Machine-learning estimates, not calculations

ML-HSE06 predicts that Cu on Hf's site next to interstitial H in m-HfO2 has a binding energy associated with Cu_Hf(0) + H_i(+1) → Cu_Hf–H_i(+1) of 0.68 eV.

ML-predicted HSE06 predicts that the Cl_O-Ge_Zn pair in wurtzite ZnO has a binding energy for all-neutral constituents of 0.05 eV.

ML-HSE06 predicts that Ti on Zr's site next to Zr on O's site in monoclinic ZrO2 in P21/c has a fixed-charge binding energy (q = +3) of 1.7 eV.